## Bi7CrRu16O48 (#162)
ML-r2SCAN results
degree of transport spin polarisation: 7 %

## Au6CoAl3 (#11)
ML-r2SCAN results
degree of transport spin polarisation: 33 %

## Ca22Ni7Sn2Au3 (#70)
ML-r2SCAN results
degree of transport spin polarisation: 1 %

## VCo4Pt (#216)
ML-r2SCAN results
degree of transport spin polarisation: 25 %

## FeAl2Si (#62)
ML-r2SCAN results
degree of transport spin polarisation: 15 %

## Mo4Ru3 (#139)
ML-r2SCAN results
degree of transport spin polarisation: 1 %

## Nb9FeTe2Pd2S7 (#12)
ML-r2SCAN results
degree of transport spin polarisation: -4 %

## ScMnRhS (#216)
ML-r2SCAN results
degree of transport spin polarisation: 15 %